Estimates, from a fitted model

# ML-estimated fundamental gap [eV]; ML-estimated formation enthalpy [eV atom⁻¹]; ML-estimated bulk modulus B [GPa]; ML-estimated highest optical phonon frequency [cm-1]
Eu0.25Ba0.75H2, 1.90 -0.62 31.1 1266
Na4Hg(GeSe3)2, 2.20 -0.81 24.9 312
Al0.135Ga0.365In0.5As, 1.02 -0.37 67 356
Cu0.85Cd0.15RhO2, 1.66 -0.83 171 666
CdCuS3Y, 2.30 -1.32 62 316
Hf1.2Zr1.8O3N2, 3.03 -2.98 195 754
AlGaMgS0.2Te3.8, 1.94 -0.70 32.8 354
SnZr0.2Ti0.8Se3 (Pnma), 0.69 -0.93 32.0 294
Li2Ti3Co3B4O16, 2.41 -2.55 135 1261
Sb2Se1.9Te1.1, 0.38 -0.24 39.6 187
GaN0.99As0.01, 3.15 -0.73 199 688
Rb4Mo2ICl13, 1.50 -1.52 12.8 376
AlAg(SO4)2, 5.69 -1.82 58 1306
CsGdZnTe2.88S0.12, 2.10 -1.28 21.1 215
PtSb0.1S0.9Se, 0.97 -0.36 48.0 345
Ba2Si0.02Ge0.98O4, 5.13 -2.84 76 789
TaAg3Te4, 1.65 -0.24 20.1 203
Bi0.46Sb1.54Se2.8S0.2, 1.00 -0.26 33.8 247
Mo0.69W0.31S0.6Se1.4, 1.66 -0.79 52 431
In0.53Ga0.37Al0.1P0.75As0.25, 1.79 -0.42 74 406
Rb3Nb2AsS11, 2.04 -0.92 18.5 511
Nd3Dy0.05Sb4.95O12, 3.18 -2.39 62 710
BiCl6Ga, 3.47 -1.15 13.7 378
Ga0.95Hg0.1Sb0.9Te0.05, 0.62 -0.20 56 235
KNdGa4S8, 3.15 -1.28 38.0 420
Ca0.7Ba0.3O, 5.48 -3.15 97 409
Al0.04Mn0.96O, 3.92 -2.05 151 374
Cs0.7Tl0.3O2, 2.84 -0.94 25.8 946
CdSe0.9S0.1, 1.74 -0.73 54 258
Ge(SO3)2, 5.79 -1.43 20.5 1073
LiHoS2, 3.50 -2.10 52 319
Mg2Bi2In4Se11, 1.37 -0.68 37.8 264